Estimates, from a fitted model

Columns: ML-estimated band gap [electron volts]; ML-estimated Debye temperature [kelvins]; ML-estimated thermal conductivity κ [W/(m K)]
Ba2H3F: 3.2, 260, 2.5
Sr<sub>3</sub>In<sub>2</sub>O<sub>6</sub>: 3.2, 344, 2.8
CsCu<sub>2</sub>O<sub>2</sub>: 1.9, 209, 1.6
CaSrSiSe4: 3.1, 232, 1.0
NaTe2: 1.0, 153, 0.77
Tl<sub>0.2</sub>Rb<sub>0.8</sub>ClO<sub>3</sub>: 6.0, 196, 0.9
LaH<sub>3</sub>SnSO<sub>7</sub> (P4<sub>1</sub>): 4.8, 338, 1.4
GaAs<sub>0.34</sub>Sb<sub>0.66</sub>: 0.71, 292, 12
Sc0.95Y0.05BO3: 6.3, 690, 16
RbYSe<sub>3</sub>O<sub>8</sub>: 4.5, 251, 1.4
GeTe<sub>0.6</sub>O<sub>0.4</sub> (R3m): 0.8, 193, 1.2
ErCrTeO<sub>5.52</sub>S<sub>0.48</sub>: 2.7, 346, 1.6
Cs5Cu2Pb6Br15Cl6: 2.1, 113, 0.35
Cs0.3Rb0.7Pb2Cl5: 4.3, 144, 0.40
K<sub>4</sub>MgSi<sub>2</sub>Se<sub>6</sub>: 3.0, 196, 0.74
Fe<sub>0.25</sub>Co<sub>0.75</sub>O<sub>2</sub>H (Pnma): 1.6, 574, 5.5